Estimates, from a fitted model

Update: SnCdGeSe4 ML-estimated melting point is 940 K.